Estimates, from a fitted model

For each compound: ML-estimated lattice constant c [Angstrom]; ML-estimated total thermal conductivity [W/(cm K)]; ML-estimated shear modulus μ [GPa]; ML-estimated Debye temperature [K]; ML-estimated highest phonon frequency [cm⁻¹]
Pd<sub>2</sub>BiP<sub>2</sub> (I4/mmm): 10.10, 0.16, 33, 230, 377
YFe<sub>1.98</sub>Co<sub>0.02</sub>Ge<sub>2</sub> (I4/mmm): 10.70, 0.069, 49, 350, 298
Ni<sub>3</sub>CoIn<sub>3</sub>N<sub>3</sub> (P6<sub>3</sub>/m): 8.10, 0.072, 63, 350, 604
Er<sub>0.2</sub>Gd<sub>0.8</sub>VO<sub>4</sub> (I4<sub>1</sub>/amd): 6.23, 0.071, 48, 400, 892
RhSnCu<sub>2</sub> (I-4m2): 5.33, 0.47, 51, 290, 213
ZrPrGe<sub>3</sub> (P6<sub>3</sub>/mmc): 7.59, 0.13, 61, 330, 276
Pt<sub>4</sub>Al<sub>2</sub>Rb (I4/mcm): 8.82, 0.17, 45, 220, 330
Mn2Sb0.97Ge0.03 (P4/nmm): 6.47, 0.044, 22, 230, 232
Cu<sub>2</sub>FeSr<sub>2</sub>Se<sub>2</sub>O<sub>2</sub> (I4/mmm): 19.11, 0.021, 35, 250, 469
CuGeN (P6<sub>3</sub>/mmc): 10.11, 0.10, 52, 380, 755
ZrCdN<sub>2</sub> (I-42d): 9.27, 0.068, 74, 410, 635
Mo<sub>0.9</sub>Nb<sub>0.1</sub> (P6/mmm): 3.494, 0.9, 120, 440, 288
DyYP2O8 (I41/amd): 6.53, 0.071, 63, 520, 1078
La<sub>0.53</sub>Y<sub>0.47</sub>FeAsO (P4/nmm): 8.86, 0.032, 46, 330, 474
Hg<sub>5</sub>Al<sub>2</sub>ZrSm<sub>2</sub>O<sub>13</sub> (P6<sub>3</sub>/mmc): 10.62, 0.013, 43, 290, 789
PrZn<sub>2</sub>Ag<sub>2</sub> (I4/mmm): 8.86, 0.23, 21, 200, 189
GaNi<sub>2</sub> (I4/mcm): 5.36, 0.28, 58, 360, 283
TaAl<sub>8</sub>LaN<sub>4</sub> (P4/mmm): 19.32, 0.15, 80, 500, 636
V<sub>2</sub>K<sub>3</sub>Br<sub>9</sub> (P6<sub>3</sub>/m): 10.32, 0.0073, 6.7, 140, 281
Ba<sub>0.8</sub>Ca<sub>0.2</sub>NdMgO<sub>4</sub> (I4/mmm): 15.81, 0.021, 66, 430, 643
NiMgEr (P-62m): 3.951, 0.17, 24, 240, 259
LuKSe<sub>2</sub> (R-3m): 23.48, 0.030, 26, 230, 189
TbK<sub>3</sub>Te<sub>2</sub>O<sub>9</sub> (P6<sub>3</sub>/mmc): 13.82, 0.020, 40, 370, 798
Ba6.12Si7.88P7 (P-6): 6.79, 0.024, 30, 300, 518